Approximate values from a learned model.

The (120) surface of KSc12Te15 (P-62m) was studied in ML-r²SCAN+rVV10, where its work function φ equals 3.74 eV.

Sc2Pb2MgCu3O8 (#17) was studied in ML-HSE06, where its predicted band-gap energy equals 1.79 eV.

Within ML-r2SCAN, LaTbGaAlO6 (#2) is found to have a total (electronic + ionic) dielectric constant of 20.9.

Within ML-r2SCAN, LiSc6Se8 (lithium scandium selenide) (#225) is found to have a bulk elastic modulus of 71 GPa.

A neutral Po-site vacancy in LiBa3ScSb2Po2 (#10) (μ_Po at the Po-rich limit) was studied in ML-r2SCAN, where its energy of formation equals 4.04 eV.

bilayer TaNi2Te3 was studied in ML-r²SCAN+rVV10 (remark: this method failed a lab check), where its W_sep equals 0.354 J m⁻².

Sb at the Ge position in GeSe2 (#122) (growth conditions giving the lowest defect formation energy) was studied in ML-r²SCAN+rVV10 with HSE06 band edges (remark: further charges may be stable), where its formation energy (EF = Eg/2) equals 1.00 eV.

The (010) facet of AlNbO4 (aluminum niobium oxide) (#12) (from the bulk band edges) was studied in ML-r²SCAN+U, where its ionization energy equals 7.59 eV.

The (112) facet of Nd4Sb2O (#139) was studied in ML-RPBE, where its ΔE_N (RPBE) equals -2.05 eV.

Within ML-HSE06 + spin-orbit coupling, the InGaSb (In fraction 0.125)/AlGaSb (Al fraction 0.125) heterojunction (substrate: InP0.5625Sb0.4375(001)) (remark: this method failed a lab check) is found to have a valence band step from the second layer to the first layer of 0.05 eV.

Within ML-r²SCAN+U and HSE06, CaMnFeO4 (calcium manganese iron oxide) (#62) is found to have an ε_inf of 4.90.

Within ML-r²SCAN+rVV10, YSiTe3 (P-31m) (remark: without LO-TO splitting) is found to have a top zone-centre optical mode of 499 1/cm.